Predictions of a model fitted to DFT for materials that may not exist (not calculations)

compound & space group & functional & plasma frequency ω$_{p}$ [eV] \\
\hline
orthorhombic CaNiIn & Pnma, No. 62 & ML-r2SCAN & 3.8 \\